A fitted model's guesses for known or invented materials:

Compound; Symmetry; System; Method; Remark; Result
Zr5C2; R-3m; -; ML-r²SCAN; -; estimated band gap 0.00 eV
BaCo on amorphous Al2O3; -; -; ML-r²SCAN; "a learned potential made the glass; this method failed a lab check"; effective work function 3.23 eV
hexagonal MoP(10-11) on top of tetragonal CoF2(100); -; -; ML-r2SCAN+rVV10; this method failed a lab check; ideal work of separation 1.17 J/m^2
Y2MgZnC2F2(10-1) surface; P-1; -; ML-r²SCAN; -; ionization potential (IP) 3.41 eV
amorphous Ti66Ta34 oxide; -; -; ML-r²SCAN; a learned potential made the glass; ε(0) 26.1
Ba2SrCaZnWO10(101) surface; P1; -; ML-r2SCAN+rVV10; -; ionization potential (IP) 4.56 eV
Pd; I41/amd; Pd migration by the vacancy mechanism, path: the easiest; ML-r2SCAN on a learned potential's paths; -; barrier height for migration 0.89 eV
a-La2O3–WO3 (62.6 mol% La2O3, 37.4 mol% WO3); -; -; ML-r²SCAN; a learned potential made the glass; ε(0) 22.2
Ag2Mg2SeO6; C2/m; -; ML-r²SCAN; -; estimated band gap 1.41 eV
SrSc2SiO6; P21/c; -; ML-r²SCAN; -; m_h* 3.9 m₀
Sr2Zr(001) surface; Cmcm; -; ML-r²SCAN; -; surface energy 0.45 J/m^2
orthorhombic MgSiN2(100)/tetragonal CuAlTe2(001), lattice match 2; -; -; ML-r2SCAN+rVV10 with HSE06 band edges; -; VBO (MgSiN2 relative to CuAlTe2) -1.23 eV